# Machine-learning estimates for real and hypothetical materials

trigonal MgS₂O₆Cl₂ (P3̄) by ML-r²SCAN, with HSE06's ε∞ → low-frequency dielectric constant 4.1
hexagonal Nb₃Al₅O₁₂ (P6₃/m) by ML-r2SCAN → formation energy per atom -3.0 eV atom⁻¹
SrCaYBiO6 (P21), at 300 K by ML-r2SCAN → isotopically pure κ_ph 2.6 W/(m K)
(311)-oriented cubic SnNi₄Y surface (F4̄3m) by ML-r2SCAN → surface energy 1.6 J/m^2
interface of In₀.₉₃₇₅Al₀.₀₆₂₅As₀.₈₇₅Sb₀.₁₂₅ with In₀.₁₈₇₅Al₀.₈₁₂₅As₀.₁₈₇₅Sb₀.₈₁₂₅, coherently strained to (001)-oriented InAs by ML-HSE06 + spin-orbit coupling (remark: this method failed a lab check) → CBO (In₀.₁₈₇₅Al₀.₈₁₂₅As₀.₁₈₇₅Sb₀.₈₁₂₅ relative to In₀.₉₃₇₅Al₀.₀₆₂₅As₀.₈₇₅Sb₀.₁₂₅) 1.3 eV
CuBS₂(103) (I4̄2d)/Al₂O₃(011̄2) (R3̄c) by ML-r²SCAN+rVV10 (remark: this method failed a lab check) → work per unit area to separate the interface into two free surfaces 0.8 J/m^2
(012)-oriented monoclinic PdNiY₃ surface (P2/m) by ML-LDA → E_vac − E_F 3.4 eV
triclinic Cu₂Gd₃TbB₁₆O₃₂ (P1̄), neutral oxygen vacancy defect, O-rich by ML-r2SCAN → defect formation energy 4.7 eV